Calculated results with some random noise added

Crystal	Case	Theory	Remark	Result
monoclinic ZrO2	Ga-on-Zr substitution with a single Ti atom replacing Zr as its nearest neighbour	approximate HSE06	-	transition level for 0/-1 relative to the VBM 0.22 eV
polar orthorhombic HfO2	carbon at an oxygen site next to nitrogen in place of one oxygen atom	approximate HSE06	-	E(+1/0) − E_VBM 3.45 eV
3C-SiC	Al_Si-C_Si complex	approximate HSE06	-	+1/0 thermodynamic level (from VBM) 0.34 eV
β-Ga2O3	S_O-S_O pair	approximate HSE06	-	transition level above valence band (+2/0) 1.99 eV
wurtzite AlN	arsenic substituting for nitrogen	approximate HSE06	As_N can rearrange into a lower defect	+1/0 charge-state transition energy above the VBM 1.05 eV